crystal  space group  case  theory  remark  result
Cr2GeO4  I41/a  at 300 K  ML-r2SCAN+U  -  median speed (heat carriers) 3.2 km/s
Pr2Ge2O7  P2_1/c, No. 14  -  ML-r2SCAN shifted to the HSE06 gap  4f levels left out  predicted onset above band gap 0.27 eV